{"compound": "YZn2Si2", "space_group": "I4/mmm", "method": "ML-r2SCAN meta-GGA", "frequency of the highest phonon mode [cm⁻¹]": 400}